Surrogate-model predictions

1. monoclinic HfO2, -3 state of N on interstitial sites: ML-HSE06 migration barrier 2.27 eV
2. HfZrO4 [Pc], Fe_Zr-V_O complex, an ordered alloy: ML-predicted HSE06 (remark: shallow levels aren't counted) transition level above valence band (+3/+2) 0.46 eV